cadmium telluride/Mg0.25Cd0.75Te grown on In0.5Al0.5Sb(001) by ML-HSE06 with spin–orbit coupling (remark: this method failed a lab check) -> electron barrier from CdTe into Cd0.75Mg0.25Te 0.22 eV
Zn0.5Hg0.5Se/Ga0.125Al0.875As grown on Al0.5625Ga0.4375As(110) by ML-HSE06 with spin–orbit coupling (remark: this method failed a lab check) -> electron barrier from Hg0.5Zn0.5Se into Al0.875Ga0.125As 1.11 eV